Predictions of a model fitted to DFT for materials that may not exist (not calculations).

Within ML-r²SCAN+rVV10 with HSE06 band edges, tetragonal SnO2(110) with an orthorhombic Ta5B6(111) overlayer (remark: this method failed a lab check) is found to have an electron Schottky barrier of -0.25 eV.
Within ML-r²SCAN+rVV10 with HSE06 band edges, β-ZrMo2O8(001) with a fcc Pt(111) overlayer (remark: this method failed a lab check) is found to have an electron Schottky barrier of 0.83 eV.
cubic Y3Al5O12(110) with an anti-ThCr2Si2-type Gd2BiO2(001) overlayer was studied in ML-r²SCAN+rVV10 with HSE06 band edges (remark: this method failed a lab check; 4f levels left out), where its electron Schottky barrier equals 1.40 eV.
Within ML-r²SCAN+rVV10 with HSE06 band edges, P-6m2 NbN(10-10) on Fm-3m Xe(110) (remark: this method failed a lab check) is found to have an electron Schottky barrier of 4.44 eV.
Within ML-r²SCAN+rVV10 with HSE06 band edges, monoclinic Nb2O5(100) with a hexagonal NbN(10-10) overlayer (remark: this method failed a lab check) is found to have an electron Schottky barrier of 1.07 eV.
cubic InP(100) with a tetragonal NbAs(001) overlayer, coincidence cell 2 was studied in ML-r²SCAN+rVV10 with HSE06 band edges (remark: this method failed a lab check), where its electron Schottky barrier equals 0.62 eV.
Within ML-r²SCAN+rVV10 with HSE06 band edges, Pm-3m SrMg(100) on I41/a BaMoO4(112), fit 2 (remark: this method failed a lab check) is found to have an electron Schottky barrier of 0.38 eV.
Within ML-r²SCAN+rVV10 with HSE06 band edges, rhombohedral Bi2Se3(0001) with a fcc Pd(111) overlayer (remark: this method failed a lab check) is found to have an electron Schottky barrier of -0.58 eV.
4H SiC(11-20) with a pyrite-type PdAs2(110) overlayer was studied in ML-r²SCAN+rVV10 with HSE06 band edges (remark: this method failed a lab check), where its electron Schottky barrier equals 1.60 eV.
Pnnm CrB4(001) on F-43m LuNiSb(110) was studied in ML-r²SCAN+rVV10 with HSE06 band edges (remark: this method failed a lab check), where its electron Schottky barrier equals 0.16 eV.
cubic MgSe(100) with an orthorhombic RuB2(001) overlayer was studied in ML-r²SCAN+rVV10 with HSE06 band edges (remark: this method failed a lab check), where its electron Schottky barrier equals 0.67 eV.
Within ML-r²SCAN+rVV10 with HSE06 band edges, tetragonal Si3Ge(110) [diamond structure (100)] with a tetragonal ZrS(001) overlayer (remark: this method failed a lab check) is found to have an electron Schottky barrier of 0.49 eV.
Within ML-r²SCAN+rVV10 with HSE06 band edges, orthorhombic ThSe2(001) with a hexagonal Tc(0001) overlayer (remark: this method failed a lab check) is found to have an electron Schottky barrier of 0.04 eV.
P-62m Pd2Si(10-10) on I4/mmm Ba2ZrS4(001) was studied in ML-r²SCAN+rVV10 with HSE06 band edges (remark: this method failed a lab check), where its electron Schottky barrier equals -0.50 eV.
cubic ScAuSn(110) with a fcc Co(110) overlayer was studied in ML-r²SCAN+rVV10 with HSE06 band edges (remark: this method failed a lab check), where its electron Schottky barrier equals 0.27 eV.
orthorhombic Sr2SnS4(010) with a fcc Au(111) overlayer was studied in ML-r²SCAN+rVV10 with HSE06 band edges (remark: this method failed a lab check), where its electron Schottky barrier equals 1.94 eV.